Surrogate-model predictions for materials that may not exist (not calculations).

[ML-r2SCAN+rVV10 with HSE06 band edges] RuAl(110)/BeO(101̄0): n-SBH = 5.29 eV
[ML-r2SCAN] crystalline AlTc–ZrO₂ interface (remark: a learned potential made the glass): rigid work of separation = 2.59 J m-2
[ML-r2SCAN] CaV₈As₂₅ (#200): formation enthalpy = -0.36 eV per atom
[ML-r2SCAN] La₂MnZrS₆ (#14), (Mn_Zr + Zr_Mn) defect complex, charge: 0: site-exchange energy for two neighboring atoms = 0.60 eV
[ML-r2SCAN] TiVMn2 (P4/mmm): rigidity modulus = 66 GPa
[an ML model of the study of adsorption in HSE06+D4 (starting from r2SCAN+rVV10's structures)] Zn₃Si₂Ag₆SnTe₄S₈ (#7), (010) surface plane: HSE06-D4 Ead of S = 0.34 eV
[ML-r2SCAN+rVV10] Y8GaTe4S3 (R-3m): formation enthalpy = -1.79 eV per atom
[ML-r2SCAN] ZnMn(BO₃)₂ (#148), (21̄1̄3) surface plane: surface energy σ = 1.06 J m-2